InₓAl₁₋ₓP (x = 0.25)/GaP₁₋ₓSbₓ (x = 0.25) interface on a (001) GaAs substrate by ML-HSE06 + SOC (remark: this method failed a lab check) → ΔEc (second layer relative to the first layer) 0.3 eV
In0.0625Al0.6875Ga0.25N/Al0.5Ga0.5N on AlN(10−10) by ML-HSE06 + SOC (remark: this method failed a lab check) → ΔEc (second layer relative to the first layer) 0.0 eV
CdSe/MgSe on AlP0.0625Sb0.9375(001) by ML-HSE06 + SOC (remark: this method failed a lab check) → ΔEc (second layer relative to the first layer) 1.3 eV
InₓAl₁₋ₓAs (x = 0.6875)/InₓGa₁₋ₓAs (x = 0.1875) interface on a (001) GaSb substrate by ML-HSE06 + SOC (remark: this method failed a lab check) → ΔEc (second layer relative to the first layer) -0.3 eV
InAs₁₋ₓPₓ (x = 0.375)/Cd₀.₅Mg₀.₅S₀.₃₁₂₅Se₀.₆₈₇₅ interface on a (001) InP substrate by ML-HSE06 + SOC (remark: this method failed a lab check) → ΔEc (second layer relative to the first layer) 0.5 eV
AlAs₁₋ₓPₓ (x = 0.1875)/Al₀.₁₂₅Ga₀.₈₇₅As₀.₆₂₅Sb₀.₃₇₅ interface on a (001) InP substrate by ML-HSE06 + SOC (remark: this method failed a lab check) → ΔEc (second layer relative to the first layer) 0.0 eV
InAs₁₋ₓPₓ (x = 0.625)/In₀.₃₇₅Ga₀.₆₂₅As₀.₅₆₂₅P₀.₄₃₇₅ interface on a (110) In₀.₆₈₇₅Al₀.₃₁₂₅P substrate by ML-HSE06 + SOC (remark: this method failed a lab check) → ΔEc (second layer relative to the first layer) 0.1 eV
In0.1875Ga0.8125Sb/In0.0625Al0.1875Ga0.75Sb on GaSb(110) by ML-HSE06 + SOC (remark: this method failed a lab check) → ΔEc (second layer relative to the first layer) 0.2 eV